Machine-learning estimates, not calculations

Within ML-estimated r2SCAN+rVV10, PtSn(10$\bar{1}$0) on top of YPt$_3$(100) is found to have a work of separation of 2.85 J m⁻².
Within ML-estimated r2SCAN+rVV10, P4/mmm NbRu(111) on P42/mnm GeO2(101) (remark: this method failed a lab check: work of separation) is found to have a work of separation of 3.2 J m⁻².
Within ML-estimated r2SCAN+rVV10, InBi(001) on top of ZrMo$_2$(100) is found to have a work of separation of 2.51 J m⁻².
Within ML-estimated r2SCAN+rVV10, Pm-3m CoGa(111) on Fm-3m LaBi(100) is found to have a work of separation of 2.18 J m⁻².
Within ML-estimated r2SCAN+rVV10, the Rh(111)/NiSi$_2$(111) (fluorite structure) interface (remark: this method has passed no lab check, and failed one on pairs that react) is found to have a work of separation of 4.29 J m⁻².
Within ML-estimated r2SCAN+rVV10, Tm(10$\bar{1}$1) on top of LiRhO$_2$(0001) (remark: this method failed a lab check: work of separation) is found to have a work of separation of 2.71 J m⁻².
Within ML-estimated r2SCAN+rVV10, Fm-3m Au(110) on P21/c SrBiO3(010) (remark: this method failed a lab check: work of separation) is found to have a work of separation of 1.34 J m⁻².
RuAl$_2$(111) on top of Mg$_2$Si(110) was studied in ML-estimated r2SCAN+rVV10, where its work of separation equals 1.83 J m⁻².
Nb$_5$N$_6$(0001) on top of W$_2$C(010) was studied in ML-estimated r2SCAN+rVV10, where its work of separation equals 2.74 J m⁻².
Y$_5$Ge$_3$(10$\bar{1}$0) on top of Ta$_3$B$_2$(110) was studied in ML-estimated r2SCAN+rVV10, where its work of separation equals 4.03 J m⁻².
Within ML-estimated r2SCAN+rVV10, Pt(111) on top of Cr$_2$O$_3$(10$\bar{1}$1) (remark: this method failed a lab check: work of separation) is found to have a work of separation of 1.82 J m⁻².
the Cu$_3$Au(111)/BaWO$_4$(001) (scheelite structure) interface was studied in ML-estimated r2SCAN+rVV10 (remark: this method failed a lab check: a work of adhesion's change between two substrates), where its work of separation equals 0.58 J m⁻².
Within ML-estimated r2SCAN+rVV10, Nb$_3$Sn(111) on top of MoSi$_2$(110) is found to have a work of separation of 3.82 J m⁻².
Within ML-estimated r2SCAN+rVV10, Ca$_2$GeO$_4$(100) on top of Bi$_2$O$_2$Se(112) is found to have a work of separation of 1.27 J m⁻².
Within ML-estimated r2SCAN+rVV10, hexagonal NbN(10$\bar{1}$0) on top of HfN(100) is found to have a work of separation of 2.7 J m⁻².
Within ML-estimated r2SCAN+rVV10, Ta$_2$GaC(0001) on top of ZrGe(001) is found to have a work of separation of 3.87 J m⁻².
Cu$_2$SnTe$_3$(010) on top of PtCoO$_2$(01$\bar{1}$2) was studied in ML-estimated r2SCAN+rVV10, where its work of separation equals 1.21 J m⁻².
Ni$_2$B(101) on top of CuSe$_2$(001) was studied in ML-estimated r2SCAN+rVV10, where its work of separation equals 2.41 J m⁻².
P21/m ZrTe3(001) on Cmcm BaCu4S3(011) was studied in ML-estimated r2SCAN+rVV10 (remark: this method failed a lab check: work of separation), where its work of separation equals 0.52 J m⁻².
NaCl(100) on top of ScN(100) was studied in ML-estimated r2SCAN+rVV10, where its work of separation equals 0.34 J m⁻².
Ti$_5$Te$_4$(110) on top of Ca$_2$Si(001) was studied in ML-estimated r2SCAN+rVV10 (remark: this method failed a lab check: work of separation), where its work of separation equals 0.81 J m⁻².
Within ML-estimated r2SCAN+rVV10, SnWO$_4$(010) on top of TaVO$_5$(100) is found to have a work of separation of 0.28 J m⁻².
Pb(111) on TiO2(101) (rutile structure) was studied in ML-estimated r2SCAN+rVV10 (remark: this method failed a lab check: a work of adhesion's change between two substrates), where its work of separation equals 0.47 J m⁻².
Within ML-estimated r2SCAN+rVV10, PrMg(100) on top of hexagonal MoS$_2$(0001) (remark: this method failed a lab check: work of separation) is found to have a work of separation of 1.36 J m⁻².
Within ML-estimated r2SCAN+rVV10, BiCuS$_2$(001) on top of La$_2$O$_2$S(01$\bar{1}$1) is found to have a work of separation of 0.57 J m⁻².
Within ML-estimated r2SCAN+rVV10, Nb$_2$Se(100) on top of MnSb(10$\bar{1}$0) is found to have a work of separation of 1.42 J m⁻².
the RuAl(110)/K₂PtCl₆(110) interface was studied in ML-estimated r2SCAN+rVV10 (remark: this method failed a lab check: work of separation), where its work of separation equals 0.83 J m⁻².
Within ML-estimated r2SCAN+rVV10, Cmcm TaB(111) on Cmcm ZrSi2(001) is found to have a work of separation of 3.74 J m⁻².
Within ML-estimated r2SCAN+rVV10, the Nb(110)/C(001) (diamond structure) interface (remark: this method failed its lab check) is found to have a work of separation of 4.27 J m⁻².
Fd-3m Ge(100) on I-42m Cu2CdGeSe4(001) was studied in ML-estimated r2SCAN+rVV10, where its work of separation equals 0.73 J m⁻².
LaNi$_2$(110) on top of FeCo(110) was studied in ML-estimated r2SCAN+rVV10, where its work of separation equals 3.41 J m⁻².
Within ML-estimated r2SCAN+rVV10, BaAgSb(11$\bar{2}$0) on top of CaCl$_2$(110) is found to have a work of separation of 0.41 J m⁻².